Properties predicted by machine learning (not simulated directly)

formula & space group & functional & elastic constant (C12) [GPa] \\
\hline
Ti₉Nb₃Sn₃As & Cm, no. 8 & ML-DFT (r2SCAN) & 99 \\
AgZn₂RuO₆ & R3, no. 146 & ML-r2SCAN+U & 141 \\
RhIrAg₆ & C2/m, no. 12 & ML-DFT (r2SCAN) & 115 \\
YIrP & P63/mmc & ML-DFT (r2SCAN) & 160 \\
TiGa₂Sn₂ & C2/m, no. 12 & ML-DFT (r2SCAN) & 49 \\
LaCuBi & P6̄2m, no. 189 & ML-DFT (r2SCAN) & 47 \\
HfPt₆Ag & P4/mmm, no. 123 & ML-DFT (r2SCAN) & 194 \\
Hf2TaPd & P4/mmm & ML-DFT (r2SCAN) & 134 \\
KNa6SbO6 & Ccce & ML-DFT (r2SCAN) & 37 \\
Hf₃Sc₁₂Ir₅Au₁₀ & P4/mmm, no. 123 & ML-DFT (r2SCAN) & 106 \\
ordered Ba₀.₅Sr₀.₅ZnSi₂ & P2₁/m, no. 11 & ML-DFT (r2SCAN) & 37 \\
CsTa₈Ag₇O₂₄ & Immm, no. 71 & ML-DFT (r2SCAN) & 116 \\